Estimated by a model fitted to DFT

crystal; method; remark; work of separation [J/m2]
Pa(110)/MgCu₂(110); surrogate r2SCAN+rVV10; -; 3.3
Mo₂C(010)/Pd₂B(010); surrogate r2SCAN+rVV10; -; 3.3
P63/mmc Mo2GaC(0001) on R-3m Th3N4(0001); surrogate r2SCAN+rVV10; this method failed a lab check: work of separation; 3.2
Li(110) on Al-ended Ti2AlN(0001) (211 MAX structure); surrogate r2SCAN+rVV10; this method has passed no lab check, and failed one on pairs that react; 1.8